Mg2ZrCu6Pt5 (space group P-6, No. 174) by ML-DFT-r2SCAN → transverse sound speed 2.19 km/s
Ca2PF (space group Pnma, No. 62) by ML-DFT-r2SCAN → transverse sound speed 3.46 km/s
Pd12Mg3Si4 (space group I-43d) by ML-DFT-r2SCAN → transverse sound speed 2.26 km/s
Ca3Y6Zn11GaAg6 (space group Cmmm, No. 65) by ML-DFT-r2SCAN → transverse sound speed 2.17 km/s
Sc4Ti4AgW5 (space group P4/mmm, No. 123) by ML-DFT-r2SCAN → transverse sound speed 2.25 km/s
tetraarsenic triselenide (space group R-3m, No. 166) by ML-r²SCAN+rVV10 → transverse sound speed 2.12 km/s
MgIrAgSn (space group F-43m, No. 216) by ML-DFT-r2SCAN → transverse sound speed 1.76 km/s
Mg2AlCr2F15 (space group P1) by ML-r²SCAN+U → transverse sound speed 3.26 km/s
La2SnSb (space group Cmcm) by ML-r²SCAN+rVV10 → transverse sound speed 2.16 km/s
LaIrBN (space group P4/nmm, No. 129) by ML-DFT-r2SCAN → transverse sound speed 2.81 km/s
BaMn4As2 (space group Cmmm, No. 65) by ML-DFT-r2SCAN → transverse sound speed 2.19 km/s
Y3Ni2Mg4 (space group C2/m) by ML-DFT-r2SCAN → transverse sound speed 2.28 km/s
Ba4CaW3O12 (space group P-3, No. 147) by ML-r²SCAN+U → transverse sound speed 2.91 km/s
Ti2InGe2 (space group P4/mbm, No. 127) by ML-DFT-r2SCAN → transverse sound speed 2.70 km/s
magnesium pyrophosphate (space group P21/c, No. 14) by ML-DFT-r2SCAN → transverse sound speed 4.77 km/s
Sc24Ga7MoO8 (space group P1) by ML-DFT-r2SCAN → transverse sound speed 3.81 km/s
ScMn3Nb3Ge3C2 (space group P3m1, No. 156) by ML-DFT-r2SCAN → transverse sound speed 3.42 km/s
LuCu4Ga8 (space group I4/mmm, No. 139) by ML-DFT-r2SCAN → transverse sound speed 2.06 km/s
BaSr2Ga2In3 (space group P63/mmc, No. 194) by ML-DFT-r2SCAN → transverse sound speed 2.07 km/s
Hf3Co8Sn4 (space group P63mc, No. 186) by ML-DFT-r2SCAN → transverse sound speed 2.57 km/s
AlF4 (space group I41/amd, No. 141) by ML-DFT-r2SCAN → transverse sound speed 3.59 km/s
Al6In9Ga5Sb20 (space group P-43m, No. 215) by ML-r²SCAN+rVV10 → transverse sound speed 2.26 km/s
Mn5Si (space group Cmmm, No. 65) by ML-DFT-r2SCAN → transverse sound speed 3.27 km/s
YMg7 (space group I4/mmm, No. 139) by ML-DFT-r2SCAN → transverse sound speed 3.01 km/s